Surrogate-model predictions

ML-estimated HSE06 gives Sb migration by the interstitial mechanism in ZnS (F-43m) (zinc-blende, charge +1) a migration barrier of 0.71 eV. ML-estimated HSE06 predicts that Se migration by the interstitial mechanism in ZnO (P63mc) (wurtzite, charge +4) has a migration barrier of 1.41 eV. estimated r2SCAN predicts that interstitial Hf diffusion in Ge (net charge 0) has a migration barrier of 1.75 eV. surrogate r2SCAN gives Co migration by the interstitial mechanism in Al2O3 (C2/m) (θ-phase, charge +1) a migration barrier of 0.26 eV. estimated r2SCAN predicts that vacancy-assisted diffusion of substitutional As on O sites in hexagonal La2O3 (singly negative) has a migration barrier of 2.92 eV. ML-HSE06 predicts that interstitial Cu diffusion in zinc-blende BAs (net charge 0) has a migration barrier of 0.95 eV. surrogate HSE06 gives interstitial Br diffusion in orthorhombic YF3 (singly negative) a migration barrier of 0.82 eV. ML-estimated HSE06 predicts that interstitial Fe diffusion in GaN (triply positive) has a migration barrier of 1.58 eV. ML-estimated HSE06 predicts that Y migration by the interstitial mechanism in Ga2O3 (C2/m) (β-phase, charge +3) has a migration barrier of 1.05 eV. estimated r2SCAN predicts that interstitial Mo diffusion in bixbyite Sc2O3 (doubly positive) has a migration barrier of 1.83 eV. ML-predicted r2SCAN predicts that interstitial In diffusion in garnet Y3Al5O12 (singly positive) has a migration barrier of 0.78 eV. ML-estimated r2SCAN gives vacancy-assisted diffusion of substitutional Sc on Ta sites in WC-type TaN a migration barrier of 3.65 eV.